# Machine-learning estimates for known or invented materials

When TiMg3O6 [R-3, no. 148] is calculated with ML-r2SCAN and HSE06, the infrared intensity sum is 8125 km/mol.